Formula & Space group & Functional & Result \\
\hline
cubic Mg₄Bi₃ & No. 220 & ML-r²SCAN+rVV10 & cohesive energy with SOC 2.14 eV per atom \\
La4Mg3Sc28Pt21Rh8 & P4/mmm & ML-r2SCAN meta-GGA & atomization energy per atom 5.79 eV per atom \\